Estimated by a model fitted to DFT

Ta occupying one Ga site with Sn on the Ga sublattice as its nearest neighbour in wurtzite GaN was studied in surrogate HSE06, where its binding energy, neutral complex from neutral partners equals 0.15 eV. A Ca atom occupying an Al site next to Sr at an Al site in wurtzite AlN [P63mc] was studied in surrogate HSE06, where its complex binding energy, Ca_Al(-1) + Sr_Al(0) → Ca_Al–Sr_Al(-1) equals 0.24 eV. Within surrogate HSE06, the Sc_Ge-Si_Ge complex in rutile GeO2 is found to have a binding energy evaluated at the valence band's top of 0.34 eV. Within ML-HSE06, Si at an In site next to a vacancy on the O site in InGaZnO4 [P2/m] (an ordered alloy) is found to have a binding energy with pair and constituents neutral of -0.22 eV. Within ML-HSE06, a nearest-neighbor pair of silicon at a hafnium site and copper on the hafnium site in monoclinic HfO2 is found to have a reaction energy gain for Cu_Hf(0) + Si_Hf(0) → Cu_Hf–Si_Hf(0) of 1.08 eV. Within ML-estimated HSE06, a Fe atom occupying a Mo site next to Si in place of one Mo atom in molybdenite (MoS2) [P63/mmc] is found to have a complex binding energy with E_F at the valence band's top of -0.03 eV. A complex of a Mg atom occupying a Zr site and W at a Zr site in monoclinic ZrO2 was studied in ML-HSE06, where its binding energy (positive if they attract) (Mg_Zr(-2) + W_Zr(+1) → Mg_Zr–W_Zr(-1)) equals 0.61 eV. A nearest-neighbor pair of Mg on the O site and Cl on the O site in rock-salt MgO was studied in estimated HSE06, where its binding energy (positive if they attract) (Fermi level at mid-gap) equals -0.19 eV. Within estimated HSE06, an extra K atom between lattice sites and Se substituting for Te on neighbouring sites in zinc-blende CdTe [F-43m] is found to have a binding energy (attraction positive) for Se_Te(0) + K_i(+1) → Se_Te–K_i(+1) of 0.07 eV. Within ML-predicted HSE06, Mg on Ga's site next to interstitial Mn in beta-Ga2O3 [C2/m] is found to have an energy released by the reaction Mg_Ga(-1) + Mn_i(+2) → Mg_Ga–Mn_i(+1) of 1.12 eV. Within surrogate HSE06, one K atom in an interstitial position as a nearest neighbour of one Si atom in place of a host Hf atom in HfSiO4 [I41/amd] is found to have an association energy for Si_Hf(+1) + K_i(+1) → Si_Hf–K_i(+2) of 0.74 eV. The first-neighbour pair formed by one F atom in an interstitial position and the K_i defect in diamond-cubic Ge [Fd-3m] was studied in estimated HSE06, where its pair binding energy (F_i(-1) + K_i(+1) → F_i–K_i(0)) equals 0.58 eV.